Machine-learning estimates, not calculations

According to ML-predicted r2SCAN+rVV10, the Tm(0001) [P6_3/mmc]/Ru7B3(0001) [P6_3mc] interface has a work of interfacial separation of 4.8 J m-2.
According to ML-predicted r2SCAN+rVV10, the YSi(010) [Cmcm]/Mg2Si(110) [Fm-3m] interface (remark: this method failed a lab check: work of separation) has a work of interfacial separation of 1.7 J m-2.
At the ML-predicted r2SCAN+rVV10 level, P4/mmm FePt(101) on P-3m1 Ta2C(01-11) shows a work of interfacial separation of 3.9 J m-2.
According to ML-predicted r2SCAN+rVV10, the Ni3C(11-23) [R-3c]/Co(10-10) [P6_3/mmc] interface has a work of interfacial separation of 4.2 J m-2.
At the ML-predicted r2SCAN+rVV10 level, P42/mnm IrO2(101) on I41/amd CaCrO4(110) (remark: this method failed a lab check: work of separation) shows a work of interfacial separation of 1.5 J m-2.
According to ML-predicted r2SCAN+rVV10, the Li3TaO4(001) [C2/c]/Cu2ZnGeTe4(001) [I-4] interface has a work of interfacial separation of 0.8 J m-2.
At the ML-predicted r2SCAN+rVV10 level, P63mc CdSe(0001)A on P-3c1 Mg4Nb2O9(0001) shows a work of interfacial separation of 0.6 J m-2.
According to ML-predicted r2SCAN+rVV10, the Fe3Al(110) [Fm-3m]/YAg(110) [Pm-3m] interface has a work of interfacial separation of 2.7 J m-2.